Learned estimates of DFT results for real and hypothetical materials (not simulated directly)

Within ML-r2SCAN+rVV10, Cs9La3PbF19 (Pnma, No. 62) is found to have a unscreened plasma energy of free electrons of 0.93 eV.
MoPt2Rh (I-4m2, No. 119) was studied in ML-r2SCAN, where its unscreened plasma energy of free electrons equals 5.46 eV.
EuNiCs2 (Cmcm, No. 63) was studied in ML-r2SCAN, where its unscreened plasma energy of free electrons equals 1.56 eV.
Within ML-r2SCAN, Y3Mn3Mo3Rh2 (P3m1) is found to have a unscreened plasma energy of free electrons of 2.15 eV.
YIrAl5 (P4/mmm, No. 123) was studied in ML-r2SCAN, where its unscreened plasma energy of free electrons equals 4.86 eV.
Within ML-r2SCAN, ZnAu4Al (C2/m, No. 12) is found to have a unscreened plasma energy of free electrons of 7.71 eV.
Y2Pd2Mn (C2/c) was studied in ML-r2SCAN, where its unscreened plasma energy of free electrons equals 2.37 eV.
Within ML-r2SCAN, Pu5RhSi4 (P4/mmm, No. 123) is found to have a unscreened plasma energy of free electrons of 1.62 eV.
LaMgAg2In2 (P-3m1, No. 164) was studied in ML-r2SCAN, where its unscreened plasma energy of free electrons equals 4.72 eV.
Ni3Si (trinickel silicide) (P63/mmc, No. 194) was studied in ML-r2SCAN, where its unscreened plasma energy of free electrons equals 4.55 eV.
Hf5Ti6V4N15 (C2/m, No. 12) was studied in ML-r2SCAN, where its unscreened plasma energy of free electrons equals 2.72 eV.
Within ML-r2SCAN, AlCd7Ga8Ag48 (P4/mmm, No. 123) is found to have a unscreened plasma energy of free electrons of 7.07 eV.
HfTi6CuNiRu (P321) was studied in ML-r2SCAN, where its unscreened plasma energy of free electrons equals 2.42 eV.
Sr2LaSb2 (P4/mbm, No. 127) was studied in ML-r2SCAN, where its unscreened plasma energy of free electrons equals 1.38 eV.
Within ML-r2SCAN, SrPt2SnNi (P4/nmm, No. 129) is found to have a unscreened plasma energy of free electrons of 3.54 eV.
ScZnFe2Au2 (P-3, No. 147) was studied in ML-r2SCAN, where its unscreened plasma energy of free electrons equals 3.69 eV.